Calculated results with some random noise added

{"compound": "4H-SiC", "system": "one Cl atom in place of a host C atom next to Ga at a site normally held by Si", "method": "approximate HSE06", "energy of the 0/-1 transition above the valence band top [eV]": 2.86}
{"compound": "B4 ZnO", "system": "1NN complex of the V_Zn defect with an empty Zn lattice site", "method": "approximate HSE06", "remark": "the host may rearrange around v_Zn–v_Zn(0); the host may rearrange around v_Zn–v_Zn(-1)", "energy of the 0/-1 transition above the valence band top [eV]": 0.26}
{"compound": "bixbyite In2O3", "system": "interstitial O atom directly beside substitutional Ga on the In site", "method": "approximate HSE06", "thermodynamic charge transition level (+2/+1) from the valence band [eV]": 0.62}
{"compound": "HfZrO4", "space_group": "Pc", "system": "interstitial O, an ordered alloy", "method": "approximate HSE06", "remark": "the host may rearrange around O_i(+2)", "transition level above valence band (+2/0) [eV]": 1.37}
{"compound": "monoclinic ZrO2", "system": "Ge_Zr substitution paired with the Zr vacancy", "method": "approximate HSE06", "remark": "the host may rearrange around Ge_Zr–v_Zr(0); the host may rearrange around Ge_Zr–v_Zr(-2)", "transition level above valence band (0/-2) [eV]": 2.4}
{"compound": "α-Al2O3", "system": "Y on Al's site next to a vacancy of O", "method": "approximate HSE06", "ε(+1/0) above the valence band maximum [eV]": 4.15}
{"compound": "silicon-I", "system": "interstitial vanadium atom", "method": "approximate HSE06", "transition level above valence band (+2/+1) [eV]": 0.15}
{"compound": "wurtzite AlN", "space_group": "P63mc", "system": "substitutional C on the N sublattice paired with a Sc_Al substitution", "method": "approximate HSE06", "remark": "C_N–Sc_Al(+4) may not be converged", "ε(+4/+3) − E_V [eV]": 0.56}
{"compound": "β-Si3N4", "system": "vacancy of Si next to interstitial O", "method": "approximate HSE06", "remark": "v_Si–O_i(0) can rearrange into a lower defect; v_Si–O_i(-1) can rearrange into a lower defect; v_Si–O_i can rearrange into a lower defect", "(0/-1) level measured from the valence band maximum [eV]": 1.61}
{"compound": "C-type Sc2O3", "system": "nearest-neighbor pair of substitutional N on the O sublattice and a N_O substitution", "method": "approximate HSE06", "transition level above valence band (+2/+1) [eV]": 3.06}
{"compound": "Si2N2O", "space_group": "Cmc21", "system": "B occupying one Si site and Al on the Si sublattice side by side", "method": "approximate HSE06", "+1/0 ionization level above the VBM [eV]": 0.2}
{"compound": "β-Ga2O3", "system": "one Li atom in an interstitial position next to S occupying one O site", "method": "approximate HSE06", "energy of the +3/+1 transition above the valence band top [eV]": 1.47}
{"compound": "m-HfO2", "system": "nearest-neighbor pair of a Sr_Hf substitution and aluminum in place of one hafnium atom", "method": "approximate HSE06", "remark": "the host may rearrange around Al_Hf–Sr_Hf(+1); a lower state of Al_Hf–Sr_Hf(+1) may be missing; the host may rearrange around Al_Hf–Sr_Hf(0)", "+1/0 level relative to the VBM [eV]": 0.17}
{"compound": "HfSiO4", "space_group": "I41/amd", "system": "Ti_Hf substitution paired with a Hf vacancy", "method": "approximate HSE06", "remark": "the host may rearrange around Ti_Hf–v_Hf(+2); the host may rearrange around Ti_Hf–v_Hf(+1)", "location of ε(+2/+1) above the valence band edge [eV]": 0.19}
{"compound": "zinc-blende GaP", "system": "Si on Ga's site next to Si on Ga's site", "method": "approximate HSE06", "thermodynamic +2/+1 level above the valence band [eV]": 1.62}
{"compound": "α-quartz SiO2", "system": "B substituting for Si immediately neighbouring one C atom in place of a host O atom", "method": "approximate HSE06", "remark": "B_Si–C_O(-3) has rearranged away from the named sites; B_Si–C_O(-3) may not be converged", "-2/-3 level relative to the VBM [eV]": 6.74}